Machine-learning estimates, not calculations

Compound  System  Theory  Remark  Result
4H-SiC  Mg replacing a Si atom next to a Se atom occupying a C site  ML-estimated HSE06  shallow levels aren't counted  +2/+1 level relative to the VBM 0.04 eV
monoclinic HfO2  complex of copper at a hafnium site and silicon in place of one hafnium atom  estimated HSE06  -  charge-conserving binding energy for Cu_Hf(-1) + Si_Hf(0) → Cu_Hf–Si_Hf(-1) 1.05 eV